Estimated by a model fitted to DFT

Q: What does ML-estimated r2SCAN+rVV10 give for thallium(0001) (P6₃/mmc) on FeAl₃Si₂(001) (Pbcn)?
A: The work of separation is 1.47 J/m².

Task: estimate the ML-estimated r2SCAN+rVV10 result for I4/mcm Co2B(211) on I4/mmm VNi3(001).
Answer: work of separation 5.5 J/m²

Task: estimate the ML-estimated r2SCAN+rVV10 result for P63mc PbI2(0001) on R-3m Sr2NI(10-14).
Answer: work of separation 0.29 J/m²

Task: estimate the ML-estimated r2SCAN+rVV10 result for thorium monotelluride (100) (Pm3̄m) on barium hydride chloride (001) (P4/nmm) (remark: this method failed a lab check: work of separation).
Answer: work of separation 0.54 J/m²

Task: estimate the ML-estimated r2SCAN+rVV10 result for a strontium(001) coating on TiSi-ended pentatitanium trisilicide (0001) (remark: this method has passed no lab check, and failed one on pairs that react).
Answer: work of separation 1.74 J/m²

Task: estimate the ML-estimated r2SCAN+rVV10 result for ZrRu(111) (Pm3̄m) on SmSF(001) (P4/nmm) (remark: this method failed a lab check: work of separation).
Answer: work of separation 2.28 J/m²

Task: estimate the ML-estimated r2SCAN+rVV10 result for hafnium monosilicide (110) (Pnma) on calcium magnesium nitride (0001) (P3̄m1) (remark: this method failed a lab check: work of separation).
Answer: work of separation 1.6 J/m²

Task: estimate the ML-estimated r2SCAN+rVV10 result for Pm-3m MgAg(110) on P4/nmm TmOI(001) (remark: this method failed a lab check: work of separation).
Answer: work of separation 0.47 J/m²

Task: estimate the ML-estimated r2SCAN+rVV10 result for a hafnium(0001) coating on Si-ended titanium silicon carbide (0001) (remark: this method has passed no lab check, and failed one on pairs that react).
Answer: work of separation 4.42 J/m²

Task: estimate the ML-estimated r2SCAN+rVV10 result for a CuZn(110) coating on strontium molybdate(IV) (110) (remark: this method has passed no lab check, and failed one on pairs that react).
Answer: work of separation 1.14 J/m²

Q: What does ML-estimated r2SCAN+rVV10 give for zirconium nitride (100) (Fm3̄m) on Ba₃P₁₄(010) (P2₁/c) (remark: this method failed a lab check: work of separation)?
A: The work of separation is 0.87 J/m².

Task: estimate the ML-estimated r2SCAN+rVV10 result for Im-3m Na(110) on P63/mmc MoSe2(0001) (remark: this method failed a lab check: work of separation).
Answer: work of separation 0.77 J/m²

Task: estimate the ML-estimated r2SCAN+rVV10 result for R-3m Ba3V2O8(0001) on P41212 TeO2(101).
Answer: work of separation 0.59 J/m²

Q: What does ML-estimated r2SCAN+rVV10 give for Hf(0001) on LaPO4(010) (monazite structure) (remark: this method failed a lab check: a work of adhesion's change between two substrates)?
A: The work of separation is 1.03 J/m².

Task: estimate the ML-estimated r2SCAN+rVV10 result for P63/mmc Nd(0001) on Fm-3m NaF(100) (remark: this method failed a lab check: work of separation).
Answer: work of separation 0.48 J/m²

Q: What does ML-estimated r2SCAN+rVV10 give for iron rhodium (100) (Pm3̄m) on silver hexafluoroantimonate (100) (Ia3̄) (remark: this method failed a lab check: work of separation)?
A: The work of separation is 2.66 J/m².